All results below come from a machine-learned surrogate that estimates what the named method would give; none is a calculation or measurement. Some random noise has been added.

Note that the ML-predicted r2SCAN interface segregation energy (referenced to the dopant inside the semiconductor, negative if the best interface site attracts it) for an extra B atom between lattice sites at the plane of contact between HfRu and Si(110) (remark: an idealized interface) is -3.1 eV.
For a system consisting of Hf at an interstitial site at the plane of contact between TaC (rock salt) and SiGe(110) (remark: an idealized interface), the ML-predicted r2SCAN dopant segregation energy (positive if the dopant prefers the semiconductor interior to every interface site) is about -3.5 eV.
Here the dopant segregation energy (best interface site relative to the semiconductor interior, negative if the interface is preferred) for N on the Si sublattice where Ca5Ge3 (relaxed from COD 1525750) meets Si(001) (remark: an idealized interface) is given by ML-predicted r2SCAN as -2.8 eV.
The ML-predicted r2SCAN data give the minimum segregation energy (interface minus semiconductor interior, at the most favourable site) for substitutional N on the Si site at the junction of ZrGe (FeB type) and Si(001) (remark: an idealized interface) as -3.1 eV.
For the Sb-on-Si substitution where ScSi meets SiGe(001) (remark: an idealized interface), ML-predicted r2SCAN gives the bulk-to-interface segregation energy as about -1.0 eV.
System: amorphous Zr0.8Sc0.2O1.9 on Ge(001) with interstitial Ta at the interface (remark: an idealized interface; a learned potential made the glass); functional: ML-predicted r2SCAN; interfacial segregation energy (energy at the preferred interface site, taking the semiconductor interior as zero): -5.0 eV.
Density functional theory with ML-predicted r2SCAN puts the interface segregation energy (lowest-energy interface site minus semiconductor bulk site) for Ti at an interstitial site in the interfacial region of VSi2/Ge(110) (remark: an idealized interface) at -3.06 eV.
Turning to a single Si atom replacing Ge placed at the TaN-on-Ge(111) interface (remark: an idealized interface), the ML-predicted r2SCAN bulk-to-interface segregation energy amounts to -0.5 eV.
Result for the Mg-on-Si substitution at the V3Ge/Si(111) interface (remark: an idealized interface), ML-predicted r2SCAN level, interfacial segregation energy: -2.8 eV.
